Output of a DFT surrogate for real and hypothetical materials.

At the ML-r²SCAN+rVV10 level, amorphous Nb64As28La8 (remark: a learned potential made the glass) shows an E of 118 GPa. According to ML-r²SCAN+rVV10, the Sn(101)/AlF3(01-12) interface (remark: this method failed a lab check) has a work of separation (WoS) of 0.3 J/m2. At the ML-r²SCAN level, rhombohedral B2Fe3In13O30W2 in R3, No. 146 shows a static dielectric constant of 16. At the ML-r²SCAN on a learned potential's paths level, Na hopping between interstitial positions in orthorhombic HgNa2S4Si in Pmn21, No. 31 (ion charge: 1, path: the easiest) shows a migration barrier Em of 0.2 eV. According to ML-HSE06, orthorhombic Ag2S2SiTe in Imm2, No. 44 has an estimated bandgap energy of 1.5 eV. At the ML-r²SCAN and r²SCAN+rVV10 level, orthorhombic magnesium mercury telluride MgHg2Te3 in Cmc21, No. 36 shows a static dielectric constant of 14. At the ML-r²SCAN with HSE06 band edges level, an Ag dopant on a Cu site in NaCl-type CuO (at the chemical potential limit most favorable to the defect) (remark: further charges may be stable) shows a midgap formation energy of 0.8 eV. At the ML-DD-RSH-CAM level, O vacancy in NaPtO2 in P2/m (remark: further charges may be stable) shows a charge-state transition level (-/0) referenced to the VBM of 1.8 eV. At the ML-r²SCAN level, cubic BF3 in Pm-3m, No. 221 shows a hole effective mass mh* of 4 m_e. According to ML-r²SCANh, monoclinic Ge2LiO6Sc in P21/c, No. 14 has a static dielectric constant of 11. At the ML-r²SCAN+rVV10 level, orthorhombic Cl2PrRbTe in Pnma, No. 62 shows a me* of 0.9 m_e. At the ML-r²SCAN+U level, rhombohedral calcium vanadium oxide Ca4V3O7 in R-3m, No. 166 shows an E_form of -2.8 eV/atom. At the ML-r²SCAN with HSE06 band edges level, Si(001) covered by IrGa (remark: this method failed a lab check) shows an electron barrier height of 0.6 eV. At the ML-r²SCAN level, Sc2Al2Cr8Ga3Pd2 in P-4m2 shows a G-modulus of 61 GPa. According to ML-HSE06, tetragonal Ac3Nd2O15Pr3Ru2 in P42nm, No. 102 has an ion-clamped dielectric constant of 4.6. At the ML model of the study of a defect (r²SCAN+rVV10, against HSE06's band edges) level, a B dopant on a N site in orthorhombic CuN3Si2 in Cmc21, No. 36 (remark: further charges may be stable) shows a defect formation enthalpy at mid-gap EF under the growth conditions most favourable to the defect of 4.1 eV.